# Learned estimates of DFT results for real and hypothetical materials (not simulated directly)

Compound & Space group & Case & Method & Result \\
\hline
monoclinic RhZrGa$_4$ & C2/m, monoclinic & (401) surface plane & an ML model of the study of adsorption in HSE06 (starting from r2SCAN's structures) & sulfur adsorption energy calculated with the HSE06 hybrid functional -1.78 eV \\
cubic Ca$_{12}$Zn$_6$In & Im$\bar{3}$, cubic & (110) surface plane & ML-DFT (r2SCAN) & energy of sulfur adsorption with the regularized-restored SCAN (r²SCAN) functional -3.30 eV \\
tetragonal K$_7$ThIn$_7$C$_{30}$N$_{32}$ & I4$_1$/a, tetragonal & (100) surface plane & ML-DFT (r2SCAN) & energy of fluorine adsorption with the regularized-restored SCAN (r²SCAN) functional -0.58 eV \\
monoclinic SrVOSe$_2$ & C2/m, monoclinic & (10$\bar{2}$) surface plane & ML-RPBE & RPBE adsorption energy of H -0.12 eV \\
hexagonal Sr$_2$Zn$_6$Ge$_3$ & P$\bar{6}$2m, hexagonal & (10$\bar{1}$0) surface plane & an ML model of the study of adsorption in HSE06 (starting from r2SCAN's structures) & hydrogen adsorption energy calculated with the HSE06 hybrid functional -0.38 eV \\
orthorhombic Mo$_2$Co$_3$Ir$_3$ & Amm2, orthorhombic & (231) surface plane & ML-DFT (r2SCAN) & energy of carbon adsorption with the regularized-restored SCAN (r²SCAN) functional 1.42 eV \\
SiRh6In5 & Cmmm & (100) surface & ML-RPBE & RPBE adsorption energy of S -1.07 eV \\
BiTi4Te7 & R3 & (10-11) surface & ML-RPBE & CH$_3$ adsorption energy (RPBE) 0.61 eV \\
tetragonal Ta$_4$W$_4$InSe & I4mm, tetragonal & (107) surface plane & ML-RPBE & RPBE adsorption energy of N -1.96 eV \\
tetragonal LaZnAl$_3$ & I$\bar{4}$m2, tetragonal & (118) surface plane & ML-RPBE & RPBE adsorption energy of N -0.88 eV \\
CrTc2O8 & C2/m & (11-2) surface & ML-RPBE & RPBE adsorption energy of S 0.54 eV \\
rhombohedral Mg$_2$Al$_{10}$ZnS$_{18}$ & R3, rhombohedral & (11$\bar{2}$0) surface plane & ML-RPBE & OH adsorption energy (RPBE) 0.05 eV \\